ML-HSE06 gives ZnAu2(SO4)4 [Fdd2] an αel of 31.1 Å³ per formula unit.
ML-r²SCAN gives C12H8CuN4O2 [P2_1] an αel of 25.9 Å³ per formula unit.
ML-HSE06 gives NaLa4AuO8 [Cmmm] an αel of 26.4 Å³ per formula unit.
ML-HSE06 predicts that La3TbTiTl3S6O27 [C2/m] has an αel of 49.6 Å³ per formula unit.
ML-HSE06 gives Ca6MnO8 [Fm-3m] an αel of 22.3 Å³ per formula unit.
ML-r²SCAN+U and HSE06 gives AgMo2(PO4)3 [C2] an αel of 26.2 Å³ per formula unit.
ML-r²SCAN gives RbInSe2 [P3_221] an αel of 18.3 Å³ per formula unit.
ML-HSE06 gives Sr4Pd3PtO16 [P-3m1] an αel of 46.3 Å³ per formula unit.
ML-HSE06 gives LiFe(SeO4)2 [C2/m] an αel of 15.0 Å³ per formula unit.
ML-HSE06 gives Si2Ag10Sn3Se15 [Cmm2] an αel of 85 Å³ per formula unit.
ML-r²SCAN predicts that Hg2Mg3F10 [C2/m] has an αel of 14.8 Å³ per formula unit.
ML-HSE06 gives Zn3P2S8 [P-4n2] an αel of 38.9 Å³ per formula unit.
ML-HSE06 gives Sb2OF4 [C2/c] an αel of 10.7 Å³ per formula unit.
ML-HSE06 gives MgMnO3 [R-3] an αel of 6.46 Å³ per formula unit.
ML-HSE06 gives Li4MgTl3BiF18 [P-31c] an αel of 25.8 Å³ per formula unit.
ML-r²SCAN gives Gd8CuPt3O16 [Cmce] an αel of 51.8 Å³ per formula unit.